Values estimated by a neural network for possibly hypothetical materials (not calculations).

Compound & Space group & Theory & Remark & Result \\
\hline
TlCuPO$_{3}$ & P2$_{1}$/c & ML-DFT (r2SCAN) & - & predicted band gap 2.10 eV \\
hexagonal Ru(10$\bar{1}$0) with an orthorhombic Nb$_{2}$B$_{3}$(010) overlayer & - & ML-r2SCAN+rVV10 & this method failed a lab check & work of separation 5.25 J/m2 \\